Estimated by a model fitted to DFT

Q: What does ML-predicted r2SCAN+rVV10 give for Fe3C (010) deposited on PdCu3 (111)?
A: The work of separation is 3.71 J/m².

Q: What does ML-predicted r2SCAN+rVV10 give for BaAg2 (011) deposited on TbHg (111)?
A: The work of separation is 1.52 J/m².